Estimated by a model fitted to DFT

crystal, system, theory, migration barrier [eV]
θ-Al2O3, "diffusion of oxygen-site tellurium via oxygen vacancies, q = +2", ML-estimated HSE06 hybrid DFT, 2.9